Surrogate-model predictions

compound  symmetry  case  method  result
diamond (C)  -  nearest-neighbour pair of one Cl atom in an interstitial position and one F atom in an interstitial position  ML-HSE06  binding energy for E_F pinned at the valence band's top 2.46 eV
wurtzite ZnO  -  Zn vacancy next to an extra, interstitial N atom  estimated HSE06  binding energy (positive if they attract) (v_Zn(-1) + N_i(+1) → v_Zn–N_i(0)) 3.44 eV
bixbyite In2O3  -  S on O's site next to interstitial O  surrogate HSE06  binding energy (Fermi level at the host's own trapped hole's level) 0.35 eV
Hf0.5Zr0.5O2 in hafnia's polar orthorhombic form, with Hf and Zr in alternate (001) planes  -  empty Zr lattice site directly beside B occupying one Zr site  surrogate HSE06  defect-pair binding energy for B_Zr(-1) + v_Zr(-2) → B_Zr–v_Zr(-3) 0.85 eV
alpha-quartz SiO2  -  complex of P in place of one Si atom and a Li_i interstitial  ML-predicted HSE06  association energy for P_Si(-1) + Li_i(+1) → P_Si–Li_i(0) 2.1 eV
zinc-blende GaAs  -  1NN complex of Se at a site normally held by As with a single As vacancy  ML-predicted HSE06  binding energy with the Fermi level at mid-gap 0.35 eV
silicon  -  single Na interstitial and a single Ti atom replacing Si on neighbouring sites  estimated HSE06  Fermi-level-dependent binding energy at the conduction band's bottom 0.18 eV
rhombohedral LaAlO3  R-3c  S replacing an O atom beside a B_La substitution  ML-predicted HSE06  energy gain upon B_La(0) + S_O(+2) → B_La–S_O(+2) 2.01 eV